Estimated by a model fitted to DFT

{"formula": "wurtzite GaN", "sg": "P63mc", "case": "Te on N's site next to interstitial Be", "xc": "surrogate HSE06 hybrid DFT", "remark": "shallow levels aren't counted", "transition level below conduction band (+3/+1) [eV]": 0.38}
{"formula": "m-hafnium dioxide", "case": "(C(i)–K(i)) defect complex", "xc": "ML-predicted HSE06 hybrid DFT", "remark": "shallow levels aren't counted", "transition level below conduction band (+1/-1) [eV]": 2.37}